(0001)-oriented trigonal MgBe25Te26 surface in P3 | ML-RPBE | E_ads(H) from RPBE: 0.61 eV
(301)-oriented cubic Ba9Ir2 surface in Im-3 | ML-r2SCAN meta-GGA | r²SCAN adsorption energy of O: -2.53 eV
(10-11)-oriented trigonal FeGe4As surface in P3m1 | ML-RPBE | ΔE_OH* (RPBE): -0.21 eV
(0001)-oriented trigonal Pt2Sb3Se surface in P-3m1 | an ML model of the study of adsorption in HSE06 (starting from r²SCAN+rVV10's structures) | adsorption energy E_ads of O at the HSE06 level: 1.67 eV
(331)-oriented cubic SnTaCo4 surface in F-43m | ML-r2SCAN meta-GGA | ΔE_ads(CH3) at the r²SCAN level: 0.01 eV
(11-1)-oriented monoclinic Sr2Zn14Ni5Rh10 surface in Pc | ML-RPBE | E_ads(O) from RPBE: -0.17 eV
Ta2RhC in I4/mmm, (100) surface | an ML model of the study of adsorption in HSE06 (starting from r²SCAN's structures) | adsorption energy E_ads of O at the HSE06 level: -2.08 eV
(411)-oriented tetragonal Sc5AgHg2 surface in I4/mcm | ML-RPBE | E_ads(H) from RPBE: -1.01 eV
(401)-oriented monoclinic Ni8Ge2As surface in C2/m | ML-r2SCAN meta-GGA | r²SCAN adsorption energy of O: 0.21 eV
Ba2SrSi18 in P4/mmm, (101) surface | an ML model of the study of adsorption in HSE06 (starting from r²SCAN's structures) | adsorption energy E_ads of O at the HSE06 level: -1.59 eV
(100)-oriented tetragonal Zr2Al4Co6HgIr4 surface in P42/nnm | ML-r2SCAN meta-GGA | r²SCAN adsorption energy of H: -0.94 eV
MgSn4Te5 in R-3m, (10-11) surface | ML-r2SCAN meta-GGA | r²SCAN adsorption energy of H: 0.74 eV
(10-11)-oriented rhombohedral ScAl2B4 surface in R-3m | an ML model of the study of adsorption in HSE06 (starting from r²SCAN's structures) | ΔE_ads(CH3) at the HSE06 level: -0.27 eV
(11-20)-oriented hexagonal Co3N surface in P-6m2 | an ML model of the study of adsorption in HSE06+D4 (starting from r²SCAN's structures) | H adsorption energy (HSE06+D4): -0.91 eV
(110)-oriented cubic PtV surface in Pm-3m | ML-RPBE | E_ads(O) from RPBE: -1.48 eV
(101)-oriented orthorhombic LuNiMn surface in Pnma | an ML model of the study of adsorption in HSE06+D4 (starting from r²SCAN's structures) | N adsorption energy (HSE06+D4): -1.96 eV